A fitted model's guesses for materials that may not exist.

ML-r²SCAN, quasi-harmonic to first order run on V₃MoN₄ (space group #17) finished: mean linear thermal expansion coefficient at room temperature from r2SCAN = 5.2 ppm/°C
ML-DFT-r2SCAN run on LiZr₂PS₂ (space group #194) finished: estimated band gap = 0.00 eV
ML-r²SCAN+rVV10 run on PbCaS₄ (space group #125), at T = 300 K finished: lattice contribution to thermal conductivity in the isotopically pure limit = 1.87 W/(m·K)
ML-r²SCAN+rVV10 run on glassy SnSiHfInOx (Sn:Si:Hf:In = 44:34:16:6) (remark: a learned potential made the glass) finished: volumetric mass density = 5.51 g/cc
ML-DFT-r2SCAN run on Nb2Ir2In (space group P4/mbm) finished: bulk resistivity at room temperature = 49 micro-ohm cm
ML-r²SCAN with hybrid band edges run on amorphous Ba2O3 on GaN (remark: a learned potential made the glass; this method failed a lab check) finished: band offset CBM(Ba₂O₃) − CBM(GaN) = 1.00 eV
ML-HSE06 + SOC run on InAs/In0.25Al0.75As0.1875Sb0.8125 on GaAs(001) (remark: this method failed a lab check) finished: band offset VBM(InAs) − VBM(In₀.₂₅Al₀.₇₅As₀.₁₈₇₅Sb₀.₈₁₂₅) = -0.43 eV
ML-DFT-r2SCAN run on glassy hafnium zirconium lutetium silicon oxide (Zr/(Hf+Zr+Lu+Si) = 0.12, Lu/(Hf+Zr+Lu+Si) = 0.04, Si/(Hf+Zr+Lu+Si) = 0.03) (remark: a learned potential made the glass) finished: static dielectric constant = 19.1
ML-DFT-r2SCAN run on Ca₂Pd₃O₈ (space group #166), neutral missing O atom, O-rich conditions finished: formation energy = 2.07 eV
ML-r²SCAN+rVV10 run on monoclinic HfZrO₄(001) [ferroelectric hafnia (100)] covered by rock-salt ErAs(100) (remark: this method failed a lab check) finished: W_sep = 1.44 J/m2
ML-DFT-r2SCAN run on Y₉Sc₃Al₂Rh₁₂ (space group #216) finished: elastic shear modulus = 39.3 GPa
ML-DFT-r2SCAN run on Mg₄Sc₂GeS₈ (space group #11) (remark: without LO-TO splitting) finished: highest optical phonon frequency at Γ = 369 1/cm